These notes report only estimates from a machine-learned model of what the named methods would give, not calculations or measurements. Some random noise has been added.

In surrogate r2SCAN+rVV10, the separation energy per unit area (after relaxation, impurity kept on the side that minimizes the energy) associated with the Sn(100)/Mo-terminated Mo2B(001) stack with 8.7 atoms of nitrogen per square nanometre between the layers (remark: this method has passed no lab check, and failed one on pairs that react) is about 1.0 J m-2.
The predicted relaxed film-substrate work of separation for the Au(111)/RhSi(001) boundary decorated with 0.40 ML of boron (remark: not checked against measurements), using surrogate r2SCAN, is about 1.4 J m-2.
Turning to the PtGe2/Si(110) interface with an interstitial sodium atom (remark: an idealized interface), the surrogate r2SCAN best-site segregation energy amounts to -2.6 eV.
Question: For selenium occupying one Si site at the interface of Si(111) with an overlayer of MoAl5 (remark: an idealized interface), what is the segregation energy per dopant atom in surrogate r2SCAN? Answer: about -1.33 eV.
If surrogate r2SCAN is used for niobium at an interstitial site at the interface of Si(111) with an overlayer of LaRh3 (remark: an idealized interface), the resulting segregation energy is about -2.39 eV.
Surrogate r2SCAN+rVV10 predicts the relaxed work of adhesion for Pd(111) on α-cristobalite-type SiO2(101) with chlorine at a coverage of 0.42 ML between them (remark: this method failed a lab check: a work of adhesion's change between two substrates) to be 0.44 J m-2.
Note on Ir(111) deposited over 2.2 chlorine atoms per square nanometre on CaSnO3(001) (remark: this method failed a lab check: a work of adhesion's change between two substrates): impurity-modified work of separation with surrogate r2SCAN+rVV10 is 0.9 J m-2.
For the binding energy (positive if they attract) (between neutral defects) of a substitutional Mn impurity next to a substitutional Sb impurity in Ge, surrogate HSE06 yields 1.40 eV.
Result for CuAu(101) on LiF(001) with chromium at an areal density of 3.8 nm^-2 between them (remark: this method failed a lab check: a work of adhesion's change between two substrates), surrogate r2SCAN+rVV10 level, relaxed work of adhesion: about 0.9 J m-2.
In the case of the defect in germanium (Ge) made by adding the H_i defect to a vacancy whose nearest neighbours include one Sb, the trap binding energy (last interstitial only, all species neutral, positive if trapped) from surrogate HSE06 is 2.0 eV.
For the binding energy E_b (positive means attraction) for neutral defects of a complex of interstitial Co and a Cu dopant on a Si site in zinc blende Si0.5Ge0.5 (modeled as an ordered alloy), surrogate HSE06 yields 1.4 eV.
Density functional theory with surrogate HSE06 puts the incremental binding energy (separate cluster and interstitial minus the combined complex, all neutral) for the oxygen interstitial held at a vacant site bordered by three S in substitutional positions in elemental silicon at 1.0 eV.
Checked the surrogate HSE06 binding energy of the complex for neutral pair from neutral constituents (energy cost of separating the pair) for an interstitial S atom adjacent to a vanadium substitutional in diamond cubic Si and got 2.16 eV.
Checked the surrogate r2SCAN+rVV10 relaxed separation work for the Ag(111)/tetragonal zirconia-type ZrO2(001) junction incorporating 9.3 atoms/nm² of fluorine (remark: this method failed a lab check: a work of adhesion's change between two substrates) and got 1.4 J m-2.
Q: What is the surrogate HSE06 capture energy (drop in energy on adding one neutral interstitial to the neutral cluster) for diamond-cubic Ge (Fd-3m) containing one zirconium atom in an interstitial position attached to a vacancy decorated with one In on adjacent substitutional sites? A: 2.3 eV.
[surrogate r2SCAN] The interfacial work of separation for Au(001) on IrSi(011) with hydrogen impurities at 6.8e14 cm⁻² between them (remark: not checked against measurements) is about 1.18 J m-2.
The surrogate r2SCAN value of the segregation energy (dopant energy at the best interface site minus that inside the semiconductor) for the P_Si substitutional defect at the buried interface of TaB2-covered Si(110) (remark: an idealized interface) is -1.5 eV.
